Estimated by a model fitted to DFT

We ran ML-estimated HSE06 on a complex of iron on the copper site and a sodium atom occupying a copper site in cuprite Cu2O and found that its binding energy for Fe_Cu(+1) + Na_Cu(0) → Fe_Cu–Na_Cu(+1) is 0.27 eV.

We ran ML-estimated HSE06 on Ti occupying one Ga site adjacent to the W_In substitutional defect in InGaZnO4 (space group P2/m) (an ordered alloy) and found that its charge-conserving binding energy for Ti_Ga(+1) + W_In(+1) → Ti_Ga–W_In(+2) is -0.21 eV.

We ran ML-estimated HSE06 on an interstitial Co atom directly beside C at a site normally held by Ge in rutile GeO2 (space group P42/mnm) and found that its fixed-charge binding energy for C_Ge(0) + Co_i(+1) + 2 e⁻ → C_Ge–Co_i(-1) is 1.55 eV.

We ran surrogate HSE06 on a V_Ga vacancy beside indium at a gallium site in alpha-GaN and found that its binding energy (positive if they attract) (Fermi level at the valence band's top) is 0.08 eV.

We ran ML-estimated HSE06 on Hf replacing a Sn atom paired with substitutional Re on the Sn sublattice in tetragonal SnO and found that its binding energy evaluated at the conduction band's bottom is 0.15 eV.

When an interstitial Na atom adjacent to one Sb atom in place of a host Si atom in c-Si is calculated with ML-estimated HSE06, the binding energy (positive if they attract) (Fermi level at mid-gap) is -0.39 eV.

When Be on Al's site next to interstitial Ni in wurtzite AlN is calculated with ML-HSE06, the Fermi-level-dependent binding energy at the valence band's top is 1.17 eV.

When interstitial H next to interstitial N in CuAu-I ordered InGaAs2 (an ordered alloy) is calculated with ML-HSE06, the reaction energy gain for H_i(+1) + N_i(-1) → H_i–N_i(0) is 1.58 eV.

When W on the Zr sublattice and the Cd_Hf substitutional defect on neighbouring sites in Hf0.5Zr0.5O2 in hafnia's polar orthorhombic form, with Hf and Zr in alternate (001) planes is calculated with ML-HSE06, the reaction energy gain for Cd_Hf(0) + W_Zr(+2) → Cd_Hf–W_Zr(+2) is 0.4 eV.

We ran ML-HSE06 on N at a S site next to Si on the S site in 2H-MoS2 (space group P63/mmc) and found that its binding energy (positive if they attract) (N_S(0) + Si_S(0) + h⁺ → N_S–Si_S(+1)) is 0.82 eV.

When Re on the Zr sublattice in the first coordination shell of the N_i defect in monoclinic ZrO2 is calculated with ML-predicted HSE06, the fixed-charge binding energy (q = +2) is 1.08 eV.

When substitutional tin on the indium sublattice beside a barium atom occupying an indium site in bixbyite In2O3 (space group Ia-3) is calculated with ML-predicted HSE06, the binding energy for E_F pinned at the host's own trapped hole's level is -0.12 eV.

When the F-on-Sb substitution as a nearest neighbour of Lu substituting for Ga in zinc-blende GaSb is calculated with surrogate HSE06, the binding energy (positive if they attract) (F_Sb(+1) + Lu_Ga(0) → F_Sb–Lu_Ga(+1)) is 0.93 eV.

We ran ML-estimated HSE06 on the nearest-neighbour pair of the Y-on-Al substitution and Re substituting for Al in α-Al2O3 and found that its stabilization energy of the pair in Re_Al(+3) + Y_Al(0) → Re_Al–Y_Al(+3) is 0.15 eV.

We ran estimated HSE06 on the Mn interstitial immediately neighbouring Y substituting for Hf in ferroelectric orthorhombic HfO2 and found that its binding energy, neutral complex from neutral partners is 3.45 eV.

When a single Be atom replacing Si next to an interstitial Cr atom in β-Si3N4 is calculated with estimated HSE06, the binding energy of the 0 complex is 3.6 eV.

We ran estimated HSE06 on Ge replacing a Si atom next to Nb substituting for Si in α-quartz SiO2 and found that its binding energy (Fermi level at the conduction band's bottom) is 0.03 eV.

When Na on W's site next to a vacancy of S in bulk 2H-WS2 is calculated with surrogate HSE06, the binding energy (positive if they attract) (Na_W(-3) + v_S(0) → Na_W–v_S(-3)) is 0.68 eV.

When Mg at a site normally held by Y directly beside Si substituting for Y in cubic Y2O3 (space group Ia-3) is calculated with surrogate HSE06, the binding energy for all-neutral constituents is 4.62 eV.

When Zr at a site normally held by C paired with a single Ga atom replacing Si at nearest-neighbour distance in 4H-SiC is calculated with estimated HSE06, the Fermi-level-dependent binding energy at the valence band's top is 1.74 eV.

When a single Zn atom replacing Sc adjacent to O substituting for Sc in cubic Sc2O3 (space group Ia-3) is calculated with estimated HSE06, the binding energy with pair and constituents neutral is 2.46 eV.

When the Sb_Ge-Cu_i complex in diamond-cubic Ge is calculated with estimated HSE06, the neutral binding energy is -0.11 eV.

When Pt on Si's site next to S on Ge's site in SiGe, ordered as zinc blende (the real alloy is random) is calculated with estimated HSE06, the binding energy with pair and constituents neutral is 2.02 eV.

When gallium replacing a beryllium atom paired with substitutional magnesium on the beryllium sublattice in wurtzite BeO is calculated with surrogate HSE06, the charge-neutral pair binding energy is 0.25 eV.

When substitutional C on the O sublattice next to the Ti vacancy in anatase TiO2 (space group I41/amd) is calculated with surrogate HSE06, the neutral complex dissociation energy is 8.96 eV.

We ran ML-estimated HSE06 on N on O's site next to interstitial vanadium (V, which isn't a vacancy) in rhombohedral LaAlO3 (space group R-3c) and found that its pairing energy (Fermi level in the middle of the gap, energy released on pairing) is 1.15 eV.

We ran ML-HSE06 on Li on Ga's site next to interstitial Cl in β-Ga2O3 (space group C2/m) and found that its complex binding energy, Li_Ga(-1) + Cl_i(+1) → Li_Ga–Cl_i(0) is 1.83 eV.